Surrogate-model predictions

YH₂(111) [Fm3̄m]/CaGe₂O₅(100) [P1̄] junction / ML-predicted r2SCAN+rVV10 (remark: this method failed a lab check: work of separation) / work of separation W_sep: 2.06 J/m²
Hf(101̄1) [P6₃/mmc]/LaCuO₂(011̄2) [R3̄m] junction / ML-predicted r2SCAN+rVV10 (remark: this method failed a lab check: work of separation) / work of separation W_sep: 2.79 J/m²
MoGe₂(100) [Pnma]/Pa(110) [I4/mmm] junction / ML-predicted r2SCAN+rVV10 / work of separation W_sep: 3.51 J/m²
V₂B₃(010) [Cmcm]/Fe(110) [Im3̄m] junction / ML-predicted r2SCAN+rVV10 / work of separation W_sep: 5.06 J/m²